Estimates, from a fitted model

ML-estimated bulk modulus [GPa]
Ir0.95Co0.05 [P63/mmc] | 348
Ca1.32Mg0.987Fe0.01Mn0.002C2O5.681 [R-3] | 94
AlRbS2 | 24.6
C2O2NCl | 7.4
Co7LaN12 | 183
Rh2Te4O11 | 46.0
RbEuF4 | 47.5
SnBiS | 35.3
Cs0.9K0.1Cl | 17.8
TbPd2.25Cu0.75B0.44 | 135
NbC0.7712Si0.1928 | 238
Ta0.13W0.87B [Cmcm] | 352
Zn2TiMgSi3O11 | 134
MgC2N2 | 25.2
Nd0.95Ho0.05 | 33.3
Li2MgSi2O6 | 92